Estimated by a model fitted to DFT

When a defect pair of a Sr-on-Hf substitution and interstitial vanadium in ferroelectric orthorhombic HfO2 is calculated with ML-estimated HSE06, the E_bind (energy cost of separating the pair) for (Sr_Hf–vanadium_i)⁰ from Sr_Hf²⁻ + vanadium_i²⁺ is 1.14 eV.